Machine-learning estimates, not calculations

tetragonal Cr$_5$B$_3$(101)/hexagonal Nb$_2$AlC(0001) junction
functional: estimated r²SCAN+rVV10
interfacial work of separation: 5.68 J m⁻²